ML-HSE06 + spin-orbit coupling gives the ZnTe–Al₀.₅₆₂₅Ga₀.₄₃₇₅Sb heterointerface, coherently strained to (001)-oriented ZnTe (remark: this method failed a lab check) a VBO (first layer relative to the second layer) of -0.56 eV.
ML-r2SCAN meta-GGA predicts that GaMo₃C₂ (#26) has a free-carrier plasma frequency of 3.64 eV.
ML-r2SCAN meta-GGA gives Ga₂CuO₄ (#141) (remark: without LO-TO splitting) a maximum zone-center phonon frequency (no LO-TO splitting) of 688 cm⁻¹.
ML-HSE06 hybrid DFT gives glassy As₀.₇₄Sb₀.₁₇Ga₀.₀₆Si₀.₀₃ (remark: a learned potential made the glass) an estimated electronic gap not counting tail states of 1.56 eV.
ML-r2SCAN meta-GGA gives InMgO₂ (112) (#65) a VBM depth below vacuum of 4.54 eV.
ML-r²SCAN+rVV10 predicts that glassy Ga₀.₉₁Ti₀.₀₉O₁.₅₄ (remark: a learned potential made the glass) has a volumetric mass density of 5.10 g/cm³.
ML-r2SCAN meta-GGA predicts that IrTiPt (#147) has a free-carrier plasma frequency of 2.88 eV.
ML-r2SCAN meta-GGA predicts that Rh₂RuCsAs₃ (#12) has a shear modulus of 23.8 GPa.
ML-r2SCAN meta-GGA predicts that CoBa₃ON₂ (100) (#123) has a VBM depth below vacuum of 2.04 eV.
ML-r2SCAN meta-GGA predicts that Li₃O₂ (#166) has a shear modulus of 44.1 GPa.
ML-r2SCAN meta-GGA predicts that a film of La₃In on GaAs(100) has an energy per unit interface area of -2.50 J/m^2.
ML-r2SCAN meta-GGA gives CoAs2 (Pnnm) an enthalpy of formation of -0.24 eV/atom.
ML-r²SCAN+rVV10 predicts that NaFeSe2 (Fddd) (remark: without LO-TO splitting) has a maximum zone-center phonon frequency (no LO-TO splitting) of 300 cm⁻¹.
ML-G0W0 with spin-orbit coupling gives Ho₂SrTe₄ (#62) (remark: 4f levels left out) an estimated E_gap of 1.69 eV.
ML-r²SCAN+rVV10 gives Ru₅Ir₅LaCa (#38) a shear modulus of 87 GPa.
ML-r2SCAN meta-GGA gives Ba4V3O10 (Pm) an estimated E_gap of 0.22 eV.
ML-r2SCAN meta-GGA predicts that a neutral O vacancy (V(O)) in Mo₂Ce₂O₇ (#227) (O-rich) has an E_f of 5.00 eV.
ML-HSEsol gives Al₂Hg₃Cu₂Te₂Cl₆ (#2) an ε(0) of 7.9.
ML-r²SCAN+rVV10 with HSE06 band edges gives a substitutional Sb impurity at the Sn site (Sb(Sn)) in ordered SnTe₀.₇₅Se₀.₂₅ (#6) (remark: further charges may be stable) a (+/0) level relative to the valence band maximum of 0.45 eV.
ML-r2SCAN meta-GGA predicts that Au3Pt on amorphous Al2O3 with 4.5 O/nm² between them (remark: a learned potential made the glass) has an unrelaxed W_sep of 2.01 J/m^2.
ML-r2SCAN meta-GGA predicts that Sc₃MnP₆ (#146) has a free-carrier plasma frequency of 2.05 eV.
ML-r²SCAN+U predicts that BaGeCoF₆ (#5) has a compression modulus of 45.3 GPa.
ML-r2SCAN meta-GGA predicts that Gd3Co2Ga3 (Cmcm) has an enthalpy of formation of -0.46 eV/atom.
ML-r²SCAN+D4 predicts that Li₂SrTe₃ (#21) has an enthalpy of formation of -1.19 eV/atom.